Surrogate-model predictions

Task: estimate the ML-predicted r2SCAN+rVV10 result for the rhombohedral PdCoO2 (01-15)/cubic Pd3Sn (100) interface.
Answer: ideal work of separation 2.63 J/m2

Task: estimate the ML-predicted r2SCAN+rVV10 result for Ru(0001) on Al-ended Ti3AlC2(0001) (312 MAX structure) (remark: this method has passed no lab check, and failed one on pairs that react).
Answer: ideal work of separation 4.5 J/m2